Estimated by a model fitted to DFT

We ran ML-estimated HSE06 on a vacant O site directly beside Ba substituting for Si in quartz (SiO2) (P3221) and found that its complex binding energy, Ba_Si(-1) + v_O(0) → Ba_Si–v_O(-1) is 3.73 eV.

We ran ML-estimated HSE06 on a nearest-neighbor pair of Ti substituting for In and C replacing an In atom in bixbyite In2O3 (Ia-3) and found that its charge-conserving binding energy for C_In(+2) + Ti_In(+1) → C_In–Ti_In(+3) is 0.04 eV.

When a nearest-neighbor pair of a Zn_Ga substitution and Fe on the Ga site in crystalline InGaZnO4, with Ga and Zn ordered in rows is calculated with estimated HSE06, the energy gain upon Fe_Ga(+1) + Zn_Ga(0) → Fe_Ga–Zn_Ga(+1) is 0.4 eV.

We ran ML-estimated HSE06 on one Y atom in place of a host Ga atom immediately neighbouring Li occupying one Ga site in hexagonal GaN and found that its binding energy (positive if they attract) (between neutral defects) is 0.35 eV.